{"formula": "Ca32Mg3Zn2GaAu6", "sg": "C2/m", "xc": "ML-r²SCAN", "remark": "probably metallic, and in good metals electrons carry most of the heat", "minimum lattice thermal conductivity κ_min [W/(m·K)]": 0.41}
{"formula": "Y₄PdIn₃", "sg": "P4/mmm", "xc": "ML-r²SCAN", "remark": "probably metallic, and in good metals electrons carry most of the heat", "minimum lattice thermal conductivity κ_min [W/(m·K)]": 0.53}
{"formula": "Sc₂CoCuAl₄", "sg": "Amm2", "xc": "ML-r²SCAN", "remark": "probably metallic, and in good metals electrons carry most of the heat", "minimum lattice thermal conductivity κ_min [W/(m·K)]": 1.3}
{"formula": "Rb₃Na₃Ni₄Sb₂O₁₂", "sg": "Cmm2", "xc": "ML-r2SCAN+U", "minimum lattice thermal conductivity κ_min [W/(m·K)]": 1.1}
{"formula": "Hf₃Pd₄P₄", "sg": "Pm", "xc": "ML-r²SCAN", "remark": "probably metallic, and in good metals electrons carry most of the heat", "minimum lattice thermal conductivity κ_min [W/(m·K)]": 0.9}
{"formula": "Y₆Zr₉ZnGa₂₈", "sg": "R3̄m", "xc": "ML-r²SCAN", "remark": "probably metallic, and in good metals electrons carry most of the heat", "minimum lattice thermal conductivity κ_min [W/(m·K)]": 0.9}
{"formula": "CaSb₂Te₄", "sg": "C2/m", "xc": "ML-r2SCAN+rVV10", "minimum lattice thermal conductivity κ_min [W/(m·K)]": 0.32}
{"formula": "Ca₃Rh₄P₄", "sg": "I4̄3m", "xc": "ML-r²SCAN", "remark": "probably metallic, and in good metals electrons carry most of the heat", "minimum lattice thermal conductivity κ_min [W/(m·K)]": 1.0}